These calculated values have been blurred a little, so none is exact

Q: What does approximate hybrid DFT (HSE06) give for substitutional Ge on the Al site neighboring an O vacancy (Ge_Al–V_O) in corundum (alumina) (remark: Ge_Al–v_O can rearrange into a lower defect)?
A: The E(0/-) - E_VBM is 6.12 eV.

Task: estimate the approximate hybrid DFT (HSE06) result for substitutional La on the Hf site (La_Hf) in ordered Hf0.5Zr0.5O2 (Pc) (long-range-ordered alloy).
Answer: E(0/-) - E_VBM 1 eV

Task: estimate the approximate hybrid DFT (HSE06) result for substitutional Ca on the Zr site neighboring substitutional Si on the Zr site (Ca_Zr–Si_Zr) in baddeleyite (zirconia) (remark: some electrons of Ca_Zr–Si_Zr(-3) may be the host's own).
Answer: E(2-/3-) - E_VBM 5.65 eV